Wherever a method is named below, the value is a machine-learned estimate of what it would give, not a calculation or measurement. Some random noise has been added.

We report the ML-estimated r²SCAN+rVV10 separation energy per unit area (after relaxation, impurity kept on the side that minimizes the energy) for TiN(001) on Ta2C(01-12) with chlorine at a dose of 4.4e14 cm^-2 where the two meet (remark: this method has passed no lab check, and failed one on pairs that react) as 0.7 J/m².
[ML-estimated r²SCAN+rVV10] The relaxed work of separation for the interface between NiAl(110) and CoSi2(110) containing chlorine at an areal density of 9.2 nm^-2 (remark: this method has passed no lab check, and failed one on pairs that react) is 0.4 J/m².
Going by ML-estimated DFT-r2SCAN, the relaxed work of adhesion for Sb(0001) on WO2(111) with oxygen impurities at 1.4e15 cm⁻² between them (remark: not checked against measurements) should be 0.6 J/m².
Going by ML-estimated r²SCAN+rVV10, the relaxed film-substrate work of separation for polar orthorhombic hafnia-type HfO2(210) coated with TiAl(101), with sulfur impurities at 9.6e14 cm⁻² at the boundary (remark: this method failed a lab check: a work of adhesion's change between two substrates) should be 1.2 J/m².
Our ML-estimated r²SCAN+rVV10 estimate of the relaxed separation energy per unit area for the CuAu(101)/LiF(001) boundary decorated with boron at an areal density of 10.1 nm^-2 (remark: this method failed a lab check: a work of adhesion's change between two substrates) is about 0.58 J/m².
ML-estimated r²SCAN+rVV10 puts the work of separation (relaxed, with the impurity staying on whichever surface gives the lower energy) for Ir(111) on Sr2TiO4(001) with 1/2 ML of nitrogen where the two meet (remark: this method failed a lab check: a work of adhesion's change between two substrates) at 0.7 J/m².
The table lists the ML-estimated r²SCAN+rVV10 work of separation for the W(110)/IrO2(100) interface after the addition of oxygen at 8.3 atoms per nm² (remark: this method has passed no lab check, and failed one on pairs that react) as 1.78 J/m².
For an overlayer of Rh(111) on Si-terminated La2SiO5(010) with an amount of sulfur equivalent to 1/3 ML at the buried interface (remark: this method failed a lab check: a work of adhesion's change between two substrates), the relaxed work of separation (cost per unit area of detaching the film, with the impurity on the more favourable face) expected from ML-estimated r²SCAN+rVV10 is 0.6 J/m².
ML-estimated r²SCAN+rVV10 | the CuAu(101)-on-MoO2(-101) interface carrying 12.9 chlorine atoms per square nanometre (remark: this method has passed no lab check, and failed one on pairs that react) | relaxed separation energy per unit area | about 1.5 J/m²
Based on ML-estimated r²SCAN+rVV10, the interfacial work of separation (both surfaces relaxed, impurity retained by the one that binds it more strongly) for Ag(001) on SrMoO3(110) with 9.8 atoms/nm² of chromium where the two meet (remark: this method has passed no lab check, and failed one on pairs that react) is estimated at 2.24 J/m².
In the case of the NiAl(110)-on-CoSi(001) interface carrying chlorine at an areal density of 8.7 nm^-2 (remark: this method has passed no lab check, and failed one on pairs that react), the work of separation after relaxation from ML-estimated r²SCAN+rVV10 is about 0.68 J/m².
The relaxed interfacial work of separation for the Rh(111)-on-Si-terminated La2SiO5(010) interface carrying manganese impurities at 8.1e14 cm⁻² (remark: not checked against measurements), according to ML-estimated DFT-r2SCAN, is 1.17 J/m².
If ML-estimated r²SCAN+rVV10 is used for Cu(001) deposited over 8.5 nitrogen atoms per square nanometre on corundum-type Al2O3(0001) (remark: this method failed a lab check: a work of adhesion's change between two substrates), the resulting work of separation (relaxed, with the impurity staying on whichever surface gives the lower energy) is 0.8 J/m².
Turning to Ni(001) on Nb2O5(110) with 2/3 ML of nitrogen trapped beneath the film (remark: not checked against measurements), the ML-estimated DFT-r2SCAN work of separation (relaxed separated slabs minus the joined interface, per unit area, with the impurity on its preferred side) amounts to 0.1 J/m².
